Surrogate-model predictions (not simulated directly)

With ML-HSE06, we obtain for amorphous 56.1MgO-17Al₂O₃-26.9TiO₂ (mol%) (remark: a learned potential made the glass) a predicted electronic gap counting tail states of 4.57 eV.